Crystal	Functional	Remark	Work per unit area to separate the interface without relaxation [J m-2]
Ni3Sb/amorphous HfSiO4 interface	ML-r2SCAN meta-GGA	a learned potential made the glass	0.2
Re3La/amorphous HfSiO4 interface	ML-r2SCAN meta-GGA	a learned potential made the glass	2.0
MoCo/amorphous ZrO2 interface	ML-r2SCAN meta-GGA	a learned potential made the glass	2.8
Cd3La/amorphous Al2O3 interface	ML-r2SCAN meta-GGA	a learned potential made the glass	1.7
Cr3Ni on amorphous HfO2 with 4.5 O/nm² between them	ML-r2SCAN meta-GGA	a learned potential made the glass	2.9
Fe3Tc/amorphous Al2O3 interface	ML-r2SCAN meta-GGA	a learned potential made the glass	2.0
Nb3Pb/amorphous ZrO2 interface, with 7 interfacial O atoms per nm²	ML-r2SCAN meta-GGA	a learned potential made the glass	2.6
TaAl/amorphous ZrO2 interface	ML-r2SCAN meta-GGA	a learned potential made the glass	2.4